All results below come from a machine-learned surrogate that estimates what the named method would give; none is a calculation or measurement. Some random noise has been added.

Surrogate HSE06 binding energy (positive if they attract) (between neutral defects) for a defect pair of N-site Cl and B-site Sn in zincblende BN: -0.82 eV.
The relaxed interfacial work of separation obtained with surrogate r²SCAN for Ir(111) on CaWO₄(001) with 0.38 ML of magnesium where the two meet (remark: not checked against measurements) is 0.76 J/m2.
The surrogate r²SCAN result for the bulk-to-interface segregation energy of the tin-on-Si substitution at the junction of WNi₄ and Si(111) (remark: an idealized interface) is -0.54 eV.
Here the interface segregation energy (lowest-energy interface site minus semiconductor bulk site) for an extra chromium atom between lattice sites at the SiGe(001) face beneath a layer of Na (remark: an idealized interface) is given by surrogate r²SCAN as -1.4 eV.
The surrogate HSE06 number for the association energy (neutral defects, energy cost of separating the pair) of a nearest-neighbor Te$_\text{Ge}$–Li$_\text{Ge}$ pair in α-germanium is 2.57 eV.
Going by surrogate r²SCAN, the relaxed separation work for Re(0001) on TiC(110) with 7.6 atoms of hydrogen per square nanometre trapped beneath the film (remark: not checked against measurements) should be 3.94 J/m2.
Note on Bi on O's site next to Ru on Ti's site in rutile TiO2 (P42/mnm): E<sub>b</sub> for neutral pair from neutral constituents (positive if bound) with surrogate HSE06 is 1.50 eV.
